ML-r2SCAN+U gives Na4Li6Mo5O15 (space group C2/m, #12) (remark: without LO-TO splitting) a top zone-centre optical mode of 734 cm-1.